MgS/ZnSSe (Se content 37.5%) heterojunction on GaAs(001); ML-HSE06 with spin–orbit coupling (remark: this method failed a lab check); Ev(MgS) - Ev(ZnS0.625Se0.375): -1.45 eV